Machine-learning estimates, not calculations

| compound | symmetry | case | functional | remark | result |
|---|---|---|---|---|---|
| o-HfO2 | Pca21 | Li_Hf-Ta_Hf pair | ML-HSE06 | - | binding energy associated with Li_Hf(-1) + Ta_Hf(+1) → Li_Hf–Ta_Hf(0) 0.53 eV |
| 4H-SiC | - | nearest-neighbor pair of a N atom at an interstitial site and B substituting for C | ML-estimated HSE06 | shallow levels aren't counted | thermodynamic +3/+2 level above the valence band 0.16 eV |
| cubic diamond (C) | - | interstitial Mn adjacent to a single Cu interstitial | ML-HSE06 | - | binding energy evaluated at the conduction band's bottom 2.07 eV |
| Hf0.5Zr0.5O2 in hafnia's polar orthorhombic form, with Hf and Zr in alternate (001) planes | - | nearest-neighbour pair of an interstitial F atom and Fe occupying one Zr site | ML-estimated HSE06 | - | neutral binding energy 0.47 eV |
| beta-Si3N4 | - | nearest-neighbor pair of a vacancy on the Si site and a Cd_Si substitution | surrogate HSE06 | - | complex binding energy for total charge +1 2.62 eV |
| wurtzite GaN | P63mc | nearest-neighbor pair of an O interstitial and a H_i interstitial | surrogate HSE06 | - | stabilization energy of the pair in H_i(+1) + O_i(0) → H_i–O_i(+1) 0.94 eV |
| monoclinic ZrO2 | - | Al_Zr-W_Zr complex | surrogate HSE06 | - | charge-conserving binding energy for Al_Zr(-1) + W_Zr(+1) → Al_Zr–W_Zr(0) 0.41 eV |
| A-type La2O3 | - | Sb_La substitution paired with silicon in place of one lanthanum atom | ML-HSE06 | - | binding energy of the complex formed via Sb_La(-2) + Si_La(-1) → Sb_La–Si_La(-3) 0.58 eV |